Machine-learning estimates, not calculations

We ran ML-estimated HSE06 on substitutional Mg on the Si site in the first coordination shell of a vacancy on the Si sublattice in zircon-type HfSiO4 (remark: shallow levels aren't counted) and found that its transition level below conduction band (+1/0) is 6.58 eV.